Mg49Se26Te15S10 glass was studied in ML-r2SCAN with HSE06's shift (remark: a learned potential made the glass; this method failed a lab check), where its estimated Tauc gap equals 2.42 eV.